1. a-Ge0.28Sb0.21Te0.51: ML-r²SCAN with HSE06's shift (remark: a learned potential made the glass; this method failed a lab check) predicted Tauc gap 0.46 eV
2. Zr3O3N2 in Cm, No. 8: ML-GW (G0W0 from r²SCAN) predicted band gap 4.31 eV
3. bilayer Pd2AlTe3: ML-r²SCAN+rVV10 (remark: this method failed a lab check) work of separation 0.479 J/m²
4. amorphous Sb32Ga6Si6Se56: ML-r²SCAN+D3 (remark: a learned potential made the glass) formation energy -0.25 eV/atom
5. Y5Al9FeSi2Ir7 in P-62m: ML-r2SCAN phonon-limited resistivity at 300 K 63 μΩ cm
6. Al-terminated Ti2AlC(0001)/CuPd(110) interface: ML-r²SCAN+rVV10 (remark: this method failed a lab check) work of separation 3.92 J/m²
7. amorphous As20Ge10Ga10Te60: an ML model of a learned potential density 5.26 g/cm³
8. Cu5S2 in R-3m, (11-26) surface: an ML model of the study of adsorption in HSE06+D4 (starting from r²SCAN's structures) adsorption energy of F by HSE06+D4 0.26 eV